# Predictions of a model fitted to DFT for known or invented materials (not first-principles results)

[ML-DFT (r2SCAN)] hexagonal Ru5IrPd2 (P63/mmc): reflectance at a wavelength of 550 nm = 74.9 %
[ML-r²SCAN+rVV10] La3NiBi (R3m): reflectance at a wavelength of 550 nm = 44.5 %
[ML-DFT (r2SCAN)] CaAl7 (Fm-3m): reflectance at a wavelength of 550 nm = 82.4 %
[ML-DFT (r2SCAN)] Cu13Ru3 (Pbcn): reflectance at a wavelength of 550 nm = 65.1 %
[ML-DFT (r2SCAN)] tetragonal BaPdCaSn2 (P4/nmm): reflectance at a wavelength of 550 nm = 46.3 %
[ML-DFT (r2SCAN)] CuAgZn (Imm2): reflectance at a wavelength of 550 nm = 84.5 %
[ML-DFT (r2SCAN)] ScAuZn (Pnma): reflectance at a wavelength of 550 nm = 52.3 %
[ML-DFT (r2SCAN)] NbZn4Co3Au3 (Cmcm): reflectance at a wavelength of 550 nm = 60.6 %
[ML-DFT (r2SCAN)] rhombohedral Li3Ce4Pa2Se12O (R3m): reflectance at a wavelength of 550 nm = 27.9 %
[ML-DFT (r2SCAN)] Ba5MgAu4 (P4/mmm): reflectance at a wavelength of 550 nm = 40.2 %
[ML-DFT (r2SCAN)] hexagonal Sc2SbSe (P63/mmc): reflectance at a wavelength of 550 nm = 35.8 %
[ML-DFT (r2SCAN)] ScTiCS (P-3m1): reflectance at a wavelength of 550 nm = 38.8 %
[ML-DFT (r2SCAN)] orthorhombic Ti3Ni4P4 (Immm): reflectance at a wavelength of 550 nm = 49.7 %
[ML-DFT (r2SCAN)] monoclinic Ba2Sr3Au2 (C2/m): reflectance at a wavelength of 550 nm = 63.1 %
[ML-DFT (r2SCAN)] orthorhombic ZrRh6Ti5 (Cmmm): reflectance at a wavelength of 550 nm = 50.0 %
[ML-DFT (r2SCAN)] tetragonal Cd5RhZn4 (P4/mmm): reflectance at a wavelength of 550 nm = 73.5 %
[ML-DFT (r2SCAN)] tetragonal Mg2Sn6Ru (P42/mnm): reflectance at a wavelength of 550 nm = 63.9 %
[ML-r²SCAN+rVV10] hexagonal Sr2Au2BiP (P-6m2): reflectance at a wavelength of 550 nm = 50.1 %
[ML-DFT (r2SCAN)] hexagonal YbHgSn (P63mc): reflectance at a wavelength of 550 nm = 59.6 %
[ML-DFT (r2SCAN)] rhombohedral Ta3Nb4Ga (R-3): reflectance at a wavelength of 550 nm = 58.4 %
[ML-DFT (r2SCAN)] tetragonal Ca5Sn (P4/mmm): reflectance at a wavelength of 550 nm = 56.3 %
[ML-DFT (r2SCAN)] hexagonal CrVCP (P-6m2): reflectance at a wavelength of 550 nm = 52.9 %
[ML-DFT (r2SCAN)] hexagonal HfNiSb (P-6m2): reflectance at a wavelength of 550 nm = 43.8 %
[ML-DFT (r2SCAN)] Pt4C4Pd (I4/mmm): reflectance at a wavelength of 550 nm = 54.6 %